Estimated by a model fitted to DFT

{"compound": "R-3m RbTbS2(0001) on Fm-3m CaSe(100)", "method": "ML-r²SCAN+rVV10", "work of separation [J/m²]": 0.18}
{"compound": "Ce (001)/fluorite-structured PbF₂ (110)", "method": "ML-r²SCAN+rVV10", "remark": "this method failed a lab check: a work of adhesion's change between two substrates", "work of separation [J/m²]": 2.47}
{"compound": "rhombohedral RbSmO₂ (101̄4) with a cubic PbSe (110) overlayer", "method": "ML-r²SCAN+rVV10", "work of separation [J/m²]": 0.54}
{"compound": "tetragonal AgAlS₂ (110) with a cubic Na₂S (111) overlayer", "method": "ML-r²SCAN+rVV10", "work of separation [J/m²]": 0.36}
{"compound": "cubic SnF₃ (100) with a cubic KF (100) overlayer", "method": "ML-r²SCAN+rVV10", "work of separation [J/m²]": 0.28}
{"compound": "P-3m1 Ba5Nb4O15(0001) on R-3m MgAl2Se4(0001)", "method": "ML-r²SCAN+rVV10", "work of separation [J/m²]": 0.28}
{"compound": "rhombohedral NaTlO₂ (101̄4) with a tetragonal TiAl (101) overlayer", "method": "ML-r²SCAN+rVV10", "remark": "this method failed a lab check: work of separation", "work of separation [J/m²]": 3.86}
{"compound": "orthorhombic InI (111) with a tetragonal LaSF (001) overlayer", "method": "ML-r²SCAN+rVV10", "work of separation [J/m²]": 0.45}
{"compound": "I4/mmm Ca2ZnN2(001) on I-42m Cu2CdSnS4(001)", "method": "ML-r²SCAN+rVV10", "work of separation [J/m²]": 0.86}
{"compound": "rhombohedral BaTiO₃ (112̄0) with an orthorhombic YSi (111) overlayer", "method": "ML-r²SCAN+rVV10", "remark": "this method failed a lab check: work of separation", "work of separation [J/m²]": 1.44}
{"compound": "Cd (0001)/anti-CdI2-structured Nb₂C (0001)", "method": "ML-r²SCAN+rVV10", "remark": "this method has passed no lab check, and failed one on pairs that react", "work of separation [J/m²]": 2.91}
{"compound": "tetragonal Ti₅Se₄ (110) with a hexagonal Ti (101̄1) overlayer", "method": "ML-r²SCAN+rVV10", "work of separation [J/m²]": 2.7}
{"compound": "tetragonal ZnGa₂Te₄ (001) with an orthorhombic SrHfO₃ (010) overlayer", "method": "ML-r²SCAN+rVV10", "work of separation [J/m²]": 1.18}
{"compound": "Pm-3m Ti3InN(111) on P63/mmc Mo2GaC(0001)", "method": "ML-r²SCAN+rVV10", "work of separation [J/m²]": 5.28}
{"compound": "cubic K₂Se (111) with a rhombohedral CaSnO₃ (011̄2) overlayer", "method": "ML-r²SCAN+rVV10", "work of separation [J/m²]": 0.48}
{"compound": "orthorhombic Ru₂Si (001) with a cubic Ti₂C (111) overlayer", "method": "ML-r²SCAN+rVV10", "work of separation [J/m²]": 5.27}
{"compound": "cubic ZnSe (111)A with a cubic PtSn₂ (111) overlayer", "method": "ML-r²SCAN+rVV10", "remark": "this method failed a lab check: work of separation", "work of separation [J/m²]": 0.87}
{"compound": "cubic PrCd (111) with a TiSi₂ (001) [Fddd] overlayer", "method": "ML-r²SCAN+rVV10", "work of separation [J/m²]": 2.22}
{"compound": "P63/mmc Zn(10-10) on P-421m BaTe3(101)", "method": "ML-r²SCAN+rVV10", "remark": "this method failed a lab check: work of separation", "work of separation [J/m²]": 0.65}
{"compound": "tetragonal TiAl (101) with a trigonal Ti₆O (101̄0) overlayer", "method": "ML-r²SCAN+rVV10", "work of separation [J/m²]": 3.52}
{"compound": "monoclinic HfZrO₄ (102̄) [ferroelectric hafnia (210)] with a tetragonal In (101) overlayer", "method": "ML-r²SCAN+rVV10", "remark": "this method failed a lab check: work of separation", "work of separation [J/m²]": 0.82}
{"compound": "rhombohedral GaGeTe (0001) with a tetragonal CuInSe₂ (101) overlayer", "method": "ML-r²SCAN+rVV10", "work of separation [J/m²]": 0.22}
{"compound": "Ce (001)/anti-CdI2-structured Nb₂C (0001)", "method": "ML-r²SCAN+rVV10", "remark": "this method has passed no lab check, and failed one on pairs that react", "work of separation [J/m²]": 3.29}
{"compound": "C2/m Ti8Se3(001) on Fm-3m NbN(100)", "method": "ML-r²SCAN+rVV10", "work of separation [J/m²]": 2.55}